# A fitted model's guesses for real and hypothetical materials (not calculations)

ML-r2SCAN+rVV10 run on non-crystalline (Ga₀.₆₃In₀.₃₇)₂O₃ (remark: a learned potential made the glass) finished: density = 5.92 g/cm³
ML-r2SCAN+rVV10 run on non-crystalline Hf-Al-O-N (cation ratio Hf:Al = 89:11, N/(N+O) = 0.06) (remark: a learned potential made the glass) finished: density = 9.10 g/cm³
ML-r2SCAN+rVV10 run on non-crystalline La-Hf-Zr-O-N (cation ratio La:Hf:Zr = 82:13:5, N/(N+O) = 0.45) (remark: a learned potential made the glass) finished: density = 6.49 g/cm³
ML-r2SCAN+rVV10 run on non-crystalline Ba-Si-Bi-O-N (cation ratio Ba:Si:Bi = 50:36:14, N/(N+O) = 0.28) (remark: a learned potential made the glass) finished: density = 5.11 g/cm³
ML-r2SCAN+rVV10 run on non-crystalline Ti-La-Al-Si-O-N (cation ratio Ti:La:Al:Si = 51:25:13:11, N/(N+O) = 0.12) (remark: a learned potential made the glass) finished: density = 4.50 g/cm³
ML-r2SCAN+rVV10 run on non-crystalline In-Ga-Sn-O (cation ratio In:Ga:Sn = 53:36:11) (remark: a learned potential made the glass) finished: density = 6.34 g/cm³
ML-r2SCAN+rVV10 run on amorphous Nb57Si43 oxynitride with 15% N (remark: a learned potential made the glass) finished: density = 3.69 g/cm³
ML-r2SCAN+rVV10 run on non-crystalline Hf-B-Al-O-N (cation ratio Hf:B:Al = 64:27:9, N/(N+O) = 0.5) (remark: a learned potential made the glass) finished: density = 7.95 g/cm³
ML-r2SCAN+rVV10 run on non-crystalline NbSiGaOx (Nb:Si:Ga = 68:23:9) (remark: a learned potential made the glass) finished: density = 3.74 g/cm³
ML-r2SCAN run on amorphous Mg46Cu54 (remark: a learned potential made the glass) finished: density = 4.78 g/cm³
ML-r2SCAN+rVV10 run on non-crystalline TaSiWOx (Ta:Si:W = 62:23:15) (remark: a learned potential made the glass) finished: density = 5.96 g/cm³
ML-r2SCAN+rVV10 run on non-crystalline PMgSiOx (P:Mg:Si = 66:22:12) (remark: a learned potential made the glass) finished: density = 2.53 g/cm³
ML-r2SCAN+rVV10 run on non-crystalline Sc-Ti-O-N (cation ratio Sc:Ti = 81:19, N/(N+O) = 0.4) (remark: a learned potential made the glass) finished: density = 3.92 g/cm³
ML-r2SCAN+rVV10 run on non-crystalline Nb–Te (15 at.% Nb and 85 at.% Te) (remark: a learned potential made the glass) finished: density = 5.62 g/cm³
ML-r2SCAN run on amorphous Ni69Na18Nb13 (remark: a learned potential made the glass) finished: density = 6.88 g/cm³
ML-r2SCAN+rVV10 run on non-crystalline Si-B-Y-O-N (cation ratio Si:B:Y = 92:5:3, N/(N+O) = 0.28) (remark: a learned potential made the glass) finished: density = 2.55 g/cm³
ML-r2SCAN+rVV10 run on amorphous Ta78P22 oxide (remark: a learned potential made the glass) finished: density = 6.27 g/cm³
ML-r2SCAN+rVV10 run on non-crystalline Ge–Te–Se (23 at.% Ge, 41 at.% Te and 36 at.% Se) (remark: a learned potential made the glass) finished: density = 4.85 g/cm³
ML-r2SCAN+rVV10 run on non-crystalline Ga–Na–Se (41 at.% Ga, 25 at.% Na and 34 at.% Se) (remark: a learned potential made the glass) finished: density = 4.43 g/cm³
ML-r2SCAN+rVV10 run on non-crystalline Hf–Sb–Se (11 at.% Hf, 63 at.% Sb and 26 at.% Se) (remark: a learned potential made the glass) finished: density = 6.44 g/cm³
ML-r2SCAN+rVV10 run on amorphous Si45P33Ti22 oxide (remark: a learned potential made the glass) finished: density = 2.58 g/cm³
ML-r2SCAN run on a-Co–Nb–B (83 at.% Co, 4 at.% Nb and 13 at.% B) (remark: a learned potential made the glass) finished: density = 8.59 g/cm³
ML-r2SCAN+rVV10 run on non-crystalline Pb–Ge–Se (25 at.% Pb, 21 at.% Ge and 54 at.% Se) (remark: a learned potential made the glass) finished: density = 5.68 g/cm³
ML-r2SCAN+rVV10 run on non-crystalline SiBGeOx (Si:B:Ge = 47:42:11) (remark: a learned potential made the glass) finished: density = 2.24 g/cm³
ML-r2SCAN+rVV10 run on non-crystalline Nb-Hf-Si-O-N (cation ratio Nb:Hf:Si = 46:34:20, N/(N+O) = 0.5) (remark: a learned potential made the glass) finished: density = 6.47 g/cm³
ML-r2SCAN+rVV10 run on amorphous Te75Hf25 oxide (remark: a learned potential made the glass) finished: density = 6.16 g/cm³
ML-r2SCAN+rVV10 run on non-crystalline AlYZrOx (Al:Y:Zr = 44:30:26) (remark: a learned potential made the glass) finished: density = 4.50 g/cm³
ML-r2SCAN+rVV10 run on non-crystalline Hf-La-Al-O-N (cation ratio Hf:La:Al = 83:9:8, N/(N+O) = 0.34) (remark: a learned potential made the glass) finished: density = 9.13 g/cm³
ML-r2SCAN+rVV10 run on non-crystalline SiAlNaOx (Si:Al:Na = 56:24:20) (remark: a learned potential made the glass) finished: density = 2.37 g/cm³
ML-r2SCAN+rVV10 run on amorphous Si93Ti7 oxynitride with 6% N (remark: a learned potential made the glass) finished: density = 2.32 g/cm³
ML-r2SCAN+rVV10 run on amorphous Cu49Y27Si24 oxide (remark: a learned potential made the glass) finished: density = 4.65 g/cm³
ML-r2SCAN+rVV10 run on non-crystalline Ti–In–Se (35 at.% Ti, 12 at.% In and 53 at.% Se) (remark: a learned potential made the glass) finished: density = 4.90 g/cm³